# A fitted model's guesses for real and hypothetical materials (not calculations)

F6Mn2Ni (P4_2/mnm), 300 K by ML-r2SCAN+U => phonon thermal diffusivity 2.48 mm²/s